Estimates, from a fitted model

Columns: ML-estimated atomic volume [Å³/atom]; ML-estimated thermal conductivity [W/(m K)]; ML-estimated highest zone-center phonon frequency [THz]
Cr3K: 21.6 6.9 9.19
MgC2(SN)2: 17.29 3.91 63.0
Ba7PbPt2O12: 17.27 1.14 17.8
Ce2BiS2: 27.4 4.47 7.17
Ba2EuNO6: 15.11 2.10 33.1
ZrCo2Si: 13.18 21.4 9.23
Ca3W2P4O19: 12.67 2.69 36.5
RbTm0.97Er0.03O2: 16.58 2.96 15.0
Ca2Bi3: 31.7 12.3 5.14
SmBrSi: 24.9 11.3 11.8
CoSe0.1S1.9: 14.52 6.8 12.4
LiErS2: 20.3 3.01 9.59
CuH3C2N4O: 10.35 2.28 107
RbAuSe2: 29.3 0.68 6.53
Na5AgP3Se12: 25.9 0.67 13.9
Sc0.08In0.92O2: 12.17 5.4 22.6
In0.6Al0.4Tl3N: 23.7 5.1 10.9
CdV6S4N2H2: 12.63 3.04 34.6
SnS1.9Se0.1: 23.0 3.21 10.4
Gd0.9Al0.1Cd4B3O10: 11.90 2.14 37.2
CaH5C5Br2ClO3: 14.44 1.43 93.3
Ca2MnFeO5: 12.12 4.29 21.7
YbCa0.06Ni0.94Sn: 20.2 9.3 6.67
RbMnH2CSO6: 12.59 1.29 73.9